Crystal & Symmetry & Case & Method & Remark & Result \\
\hline
platinum monogermanide (101) [Pnma]/magnesium scandium sulfide (110) [Fd$\bar{3}$m] & - & - & ML-r2SCAN+rVV10 with HSE06 band edges & this method failed a lab check & p-SBH 1.99 eV \\
AuCu$_{3}$Zr$_{4}$ & P4mm & - & ML-r2SCAN & - & real part of the dielectric function at 633 nm 7.3 \\
B$_{2}$O$_{2}$S & Pmm2 & (1 1 0) facet & ML-r2SCAN & - & predicted band gap energy at the crystal face 3.81 eV \\
AgK$_{5}$P$_{2}$ & P6$_{3}$/mmc & - & ML-r2SCAN+rVV10 & - & m$_{e}$* in the ab plane 0.34 mₑ \\
BaO$_{9}$Ti$_{4}$ & Pmmn & - & ML-r2SCAN & - & electron polaron coupling constant α 4.0 \\
thallium(0001) coating on strontium orthotitanate (001) & - & - & ML-r2SCAN+rVV10 & - & interface distance d$_{int}$ 2.93 angstrom \\
Ca$_{2}$Hg$_{4}$Pd$_{3}$WY & Amm2 & - & ML-r2SCAN+rVV10 & - & optical dielectric constant (imaginary part, 633 nm) 17.8 \\
C$_{8}$H$_{8}$Cl$_{4}$Si$_{4}$Pt & Cmce & - & ML-r2SCAN+rVV10 & - & predicted direct gap E$_{g}$,dir with spin-orbit coupling included 2.86 eV \\
Fr2CI4 & I4/mmm & - & ML-r2SCAN + spin-orbit coupling & - & CB spin splitting 0.0 meV \\
Ba$_{2}$CaNiSr & P4/mmm & - & ML-r2SCAN & - & universal anisotropy index A^U 0.280 \\
Ca$_{3}$In$_{2}$Sb$_{4}$ & Pnnm & calculated at 300 K & ML-r2SCAN+rVV10 & - & phonon frequency at which cumulative κ$_{lat}$ reaches 90% of the total 96 1/cm \\
CaZn$_{4}$Zr$_{3}$ & P4/mmm & - & ML-r2SCAN & - & unscreened Drude ħω_p 2.44 eV \\
Gd$_{3}$O$_{6}$Sc & Ia$\bar{3}$ & - & ML-r2SCAN+U & - & volume magnetization μ$_{0M}$ 0.005 T \\
NiO$_{6}$PtY$_{2}$ & P2$_{1}$/c & - & ML-HSE06 & - & predicted direct band gap 3.64 eV \\
Au$_{3}$Ni$_{4}$Si & R3 & - & ML-r2SCAN & - & absorption cross section per unit volume of a small sphere in water from 700 to 1350 nm 4.80 μm²/μm³ \\
Sr2Ag2UTe6 & C2/m & - & ML-HSE06 & - & predicted direct band gap 0.79 eV \\
Sc2Sn2Te4Se & Immm & - & ML-r2SCAN+rVV10 & - & lowest of the three principal unscreened plasma energies 0.80 eV \\
LaTc2Ge2 & I4/mmm & - & ML-r2SCAN & - & mean acoustic wave velocity 2.71 km s⁻¹ \\
BaLa$_{4}$S$_{5}$ & C2/m & - & ML-r2SCAN+rVV10 & - & wavelength at the reflectance minimum 454 nm \\
InSiTe$_{3}$ & P$\bar{3}$1m & F$_{\mathrm{Te}}$, at the chemical potential limit most favorable to the defect & ML-r2SCAN+rVV10 with HSE06 band edges & further charges may be stable & ΔE$_{f}$(q = +1) with the Fermi energy at the VBM 0.36 eV \\
Al$_{3}$RhSc$_{3}$Si$_{2}$ & P$\bar{6}$2m & - & ML-r2SCAN & - & solar absorptance of an opaque sample 50.3 % \\
Ge$_{2}$HfO$_{7}$V & C2 & calculated at 300 K & ML-r2SCAN+U & - & 4ph percentage of the scattering rate of heat-carrying modes 14.4 \\
MgO$_{3}$Pt & P2$_{1}$/c & calculated at 300 K & ML-r2SCAN & - & C$_{V}$/V 2.94 MJ/(m³ K) \\
AgRh$_{2}$Sb & I4/mmm & - & ML-r2SCAN & - & B 175 GPa \\